Rough figures, taken from calculations and perturbed at random

crystal & space group & system & method & remark & result \\
\hline
wurtzite AlN & P63mc, no. 186 & N_i–Hf_Al complex & approximate hybrid DFT (HSE06) & - & association energy (Fermi level in the middle of the gap, positive means attraction) 1.49 eV \\
4H-SiC & P63mc & Ga on Si's site next to a vacancy of Si & approximate hybrid DFT (HSE06) & Ga_Si–v_Si(-4) may not be converged; Ga_Si–v_Si can rearrange into a lower defect; v_Si(-4) may not be converged; v_Si can rearrange into a lower defect & association energy (Fermi level at the conduction band minimum, positive means attraction) -0.65 eV \\
monoclinic HfO2 & P21/c & S on O's site next to S on O's site & approximate hybrid DFT (HSE06) & a level of S_O–S_O may be missing & association energy ((S_O–S_O)[0] from S_O[0] + S_O[0], positive means attraction) 0.41 eV \\
alpha-SnO & P4/nmm & In on Sn's site next to N on O's site & approximate hybrid DFT (HSE06) & - & association energy (Fermi level at the conduction band minimum, positive means attraction) -0.69 eV \\
2H-MoS2 & - & O_S–Nb_Mo complex & approximate hybrid DFT (HSE06) & - & association energy ((Nb_Mo–O_S)[-] from Nb_Mo[-] + O_S[0], positive means attraction) 0.22 eV \\
wurtzite GaN & P63mc, no. 186 & Li_Ga–Li_Ga complex & approximate hybrid DFT (HSE06) & the host may rearrange around Li_Ga–Li_Ga(-1) & association energy ((Li_Ga–Li_Ga)[-] from Li_Ga[-] + Li_Ga[0], positive means attraction) 1 eV \\
diamond cubic Si & - & Sn_Si–Au_Si complex & approximate hybrid DFT (HSE06) & - & association energy (neutral defects, positive means attraction) 0.66 eV \\
B4 ZnO & - & V_O–Ag_Zn complex & approximate hybrid DFT (HSE06) & - & association energy ((Ag_Zn–V_O)[-] from Ag_Zn[-] + V_O[0], positive means attraction) 2.1 eV \\
bixbyite In2O3 & Ia-3 & Al on In's site next to C on O's site & approximate hybrid DFT (HSE06) & - & association energy (neutral defects, positive means attraction) 1 eV \\
ZrSiO4 & I41/amd, no. 141 & H_i–H_i complex & approximate hybrid DFT (HSE06) & - & association energy (Fermi level at the host's own trapped electron's level, positive means attraction) -0.32 eV \\
sinoite (Si2N2O) & - & V_Si–F_O complex & approximate hybrid DFT (HSE06) & the host may rearrange around F_O–v_Si(0); the host may rearrange around F_O(0); v_Si can rearrange into a lower defect & association energy (neutral defects, positive means attraction) 5.96 eV \\
β-Si3N4 & P63/m & C on N's site next to C on Si's site & approximate hybrid DFT (HSE06) & - & association energy ((C_N–C_Si)[2+] from C_N[+] + C_Si[+], positive means attraction) 0.64 eV \\
monoclinic ZrO2 & - & Ga_Zr–F_O complex & approximate hybrid DFT (HSE06) & the host may rearrange around F_O–Ga_Zr(+2); the host may rearrange around Ga_Zr(+2) & association energy (Fermi level at the host's own trapped hole's level, positive means attraction) 0.28 eV \\
zinc blende Si0.5Ge0.5 & F-43m, no. 216 & P_Ge–B_Si complex, alloy in an ordered configuration & approximate hybrid DFT (HSE06) & B_Si–P_Ge(0) can rearrange into a lower defect; B_Si(-1) can rearrange into a lower defect & association energy (neutral defects, positive means attraction) 1.32 eV \\
rutile GeO2 & P42/mnm & Sb on Ge's site next to a vacancy of Ge & approximate hybrid DFT (HSE06) & the host may rearrange around Sb_Ge–v_Ge(+3); a lower state of Sb_Ge–v_Ge(+3) may be missing; v_Ge(0) can rearrange into a lower defect; the host may rearrange around v_Ge(0); v_Ge can rearrange into a lower defect & association energy (Fermi level at the valence band maximum, positive means attraction) 1.47 eV \\
hexagonal La2O3 & P-3m1, no. 164 & Zr_La–Si_La complex & approximate hybrid DFT (HSE06) & the host may rearrange around Si_La–Zr_La(-2) & association energy ((Si_La–Zr_La)[2-] from Si_La[-] + Zr_La[-], positive means attraction) 0.56 eV \\
zinc blende InP & - & Sn_In–P_In complex & approximate hybrid DFT (HSE06) & - & association energy (neutral defects, positive means attraction) -0.13 eV \\
hafnon (HfSiO4) & - & Ti_Hf–P_Si complex & approximate hybrid DFT (HSE06) & - & association energy (neutral defects, positive means attraction) 3.27 eV \\
α-Al2O3 & R-3c & Ti on Al's site next to Zr on Al's site & approximate hybrid DFT (HSE06) & - & association energy ((Ti_Al–Zr_Al)[-] from Ti_Al[-] + Zr_Al[0], positive means attraction) 0.85 eV \\
HfZrO4 & Pc & Al on Hf's site next to W on Hf's site, an ordered alloy & approximate hybrid DFT (HSE06) & - & association energy ((Al_Hf–W_Hf)[+] from Al_Hf[-] + W_Hf[2+], positive means attraction) 0.64 eV \\
α-quartz SiO2 & P3221 & S on O's site next to interstitial Na & approximate hybrid DFT (HSE06) & S_O–Na_i(+3) may not be converged; the host may rearrange around S_O–Na_i(+3); S_O(+2) may not be converged; the host may rearrange around S_O(+2) & association energy ((S_O–Na_i)[3+] from S_O[2+] + Na_i[+], positive means attraction) -1.86 eV \\
zinc blende AlAs & - & H_i–H_i complex & approximate hybrid DFT (HSE06) & - & association energy ((H_i–H_i)[0] from H_i[-] + H_i[+], positive means attraction) 1.97 eV \\
cubic GaSb & - & H_i–Te_Sb complex & approximate hybrid DFT (HSE06) & the host may rearrange around Te_Sb–H_i(0); the host may rearrange around H_i(-1) & association energy ((Te_Sb–H_i)[0] from Te_Sb[+] + H_i[-], positive means attraction) 1.22 eV \\
InGaZnO4 & P2/m, no. 10 & Li_Zn–Al_Ga complex, alloy in an ordered configuration & approximate hybrid DFT (HSE06) & - & association energy ((Al_Ga–Li_Zn)[-] from Al_Ga[0] + Li_Zn[-], positive means attraction) -0.01 eV \\